Learned estimates of DFT results for real and hypothetical materials (not simulated directly):

Zn8Se7O (F-43m), interstitial Se | ML-hybrid DFT (HSE06) (remark: further charges may be stable) | E(+1/0) - E_VBM: 0.4 eV
Zn4In8Si3Ni45 (Pm) | ML-DFT (r2SCAN) | plasma energy ħω_p: 2.8 eV